Approximate values: calculated results with some random noise added.

This section concerns Ti on Si's site next to a vacancy of Si in beta-Si3N4 (P63/m) (remark: the host may rearrange around Ti_Si–v_Si(-2); Ti_Si–v_Si can rearrange into a lower defect), whose metastable transition level below conduction band (-2/-3) in approximate hybrid DFT (HSE06) is 2.62 eV.
Next is a Zr vacancy neighboring substitutional Ta on the Hf site in ordered Hf<sub>0.5</sub>Zr<sub>0.5</sub>O<sub>2</sub> (Pc, No. 7, an ordered alloy) (remark: Ta_Hf–v_Zr can rearrange into a lower defect), where approximate hybrid DFT (HSE06) puts the metastable transition level below conduction band (-2/-3) at about 3.8 eV.
Approximate hybrid DFT (HSE06) | Al on Si's site next to interstitial H in ZrSiO4 (I41/amd) | metastable transition level below conduction band (0/-1) | about 0.50 eV
In the approximate hybrid DFT (HSE06) description of F on O's site next to F on O's site in HfZrO4 (Pc, an ordered alloy), the metastable transition level below conduction band (0/-1) is 1.02 eV.
If approximate hybrid DFT (HSE06) is used for an O self-interstitial neighboring substitutional Ge on the Zr site in monoclinic ZrO<sub>2</sub> (P2<sub>1</sub>/c, No. 14), the resulting metastable transition level below conduction band (-2/-3) is about 0.96 eV.
In this work, the metastable transition level below conduction band (+2/+1) for a Ga self-interstitial neighboring substitutional Al on the Ga site in wurtzite GaN (remark: the host may rearrange around Al_Ga–Ga_i(+1)) at the approximate hybrid DFT (HSE06) level is about 1.6 eV.
Approximate hybrid DFT (HSE06) | an interstitial O atom neighboring an interstitial F atom in zincblende Si<sub>0.5</sub>Ge<sub>0.5</sub> (an ordered alloy) | metastable transition level below conduction band (0/-1) | 1.55 eV
The approximate hybrid DFT (HSE06) value of the metastable transition level below conduction band (-1/-2) for substitutional Ge on the La site in hexagonal La<sub>2</sub>O<sub>3</sub> (P-3m1, No. 164) is 0.3 eV.
Within the approximate hybrid DFT (HSE06) approximation, the metastable transition level below conduction band (-1/-2) for an O self-interstitial neighboring substitutional Al on the Ga site in β-Ga<sub>2</sub>O<sub>3</sub> (C2/m, No. 12) takes the value 1.3 eV.
At the approximate hybrid DFT (HSE06) level, the metastable transition level below conduction band (+3/+2) for an oxygen divacancy in ordered Hf<sub>0.5</sub>Zr<sub>0.5</sub>O<sub>2</sub> (Pc, No. 7, an ordered alloy) is 2.22 eV.
According to approximate hybrid DFT (HSE06), the metastable transition level below conduction band (+2/+1) for substitutional W on the Hf site neighboring substitutional N on the O site in ordered Hf<sub>0.5</sub>Zr<sub>0.5</sub>O<sub>2</sub> (Pc, No. 7, an ordered alloy) (remark: a level of N_O–W_Hf may be missing) equals 4.47 eV.
